Surrogate-model predictions

Compound, Functional, Remark, Work of separation W_sep [J m-2]
YPt2 (110) on an Ag2O (110) substrate, estimated r2SCAN+rVV10, this method failed a lab check: work of separation, 3.97
Rh2P (100) on a Bi3Se4 (0001) substrate, estimated r2SCAN+rVV10, -, 2.45
Rh(111) on WC-ended W2C(110) (ζ-Fe2N structure), estimated r2SCAN+rVV10, "this method has passed no lab check, and failed one on pairs that react", 4.78
RuAl (100) on a NdSe (100) substrate, estimated r2SCAN+rVV10, -, 3.46
Sn (101) on an In4Sn3O12 (001) substrate, estimated r2SCAN+rVV10, this method failed a lab check: work of separation, 1.17
PbSe (110) on a CuInTe2 (110) substrate, estimated r2SCAN+rVV10, -, 0.76
Nb (100) on a Bi2O2Se (112) substrate, estimated r2SCAN+rVV10, this method failed a lab check: work of separation, 3.33
Pt2Ge3 (100) on a ZnTe (110) substrate, estimated r2SCAN+rVV10, this method failed a lab check: work of separation, 1.24
Cu (100) on a Tm2O2S (01-11) substrate, estimated r2SCAN+rVV10, this method failed a lab check: work of separation, 1.38
In (110) on a Hf2Te (001) substrate, estimated r2SCAN+rVV10, -, 1.04
P6/mmm NbB2(0001) on R-3m RbDyO2(10-11), estimated r2SCAN+rVV10, this method failed a lab check: work of separation, 0.71
Pbcm CaNb2O4(011) on Pmc21 ScAlN2(010) [wurtzite (10-10)], estimated r2SCAN+rVV10, -, 2.54
ThN (100) on a TlCl (110) substrate, estimated r2SCAN+rVV10, this method failed a lab check: work of separation, 1.14
PdCu3 (100) on an YCu5 (0001) substrate, estimated r2SCAN+rVV10, -, 3.71
WSi2 (001) on a cubic La2O3 (110) substrate, estimated r2SCAN+rVV10, this method failed a lab check: work of separation, 1.47
Y2C (0001) on a PbSb2O6 (11-20) substrate, estimated r2SCAN+rVV10, this method failed a lab check: work of separation, 4.72
CrO2 (101) on a Ca2SnO4 (111) substrate, estimated r2SCAN+rVV10, this method failed a lab check: work of separation, 1.66
V3S (100) on a TiO2 (100) [P42/mnm] substrate, estimated r2SCAN+rVV10, this method failed a lab check: work of separation, 2.14
BiNbO4 (010) on an AgGaS2 (103) substrate, estimated r2SCAN+rVV10, -, 0.35
P212121 BeO2H2(001) on F-43m ZnTe(110), estimated r2SCAN+rVV10, -, 0.44
MgI2 (01-11) on a SrCl2 (111) substrate, estimated r2SCAN+rVV10, -, 0.24
W(110) on YB6(111) (calcium hexaboride structure), estimated r2SCAN+rVV10, "this method has passed no lab check, and failed one on pairs that react", 3.77
Ni3S2 (10-11) on a monoclinic MoO2 (010) substrate, estimated r2SCAN+rVV10, -, 0.69
Ibam SiSe2(110) on Cmcm AgCuS(110), estimated r2SCAN+rVV10, -, 0.43